Surrogate-model predictions

estimated HSE06 predicts that the Al–Ca complex (Al_Ti–Ca_Ti) in rutile TiO2 in P4_2/mnm (remark: shallow levels aren't counted) has a transition level above valence band (0/-1) of 0.44 eV.
surrogate HSE06 predicts that the As–Ta complex (As_N–Ta_Al) in AlN has a binding energy (positive if they attract) (between neutral defects) of 0.77 eV.
estimated r²SCAN gives Si migration by the vacancy mechanism in GaAs in F-43m (zinc-blende, on As's site, paired with a vacancy of As, charge 0) a migration barrier of 2.56 eV.
ML-predicted HSE06 predicts that the N–Sc complex (N_Si–Sc_C) in 3C-SiC in F-43m has a binding energy (positive if they attract) (N_Si(+1) + Sc_C(+1) → N_Si–Sc_C(+2)) of 1.9 eV.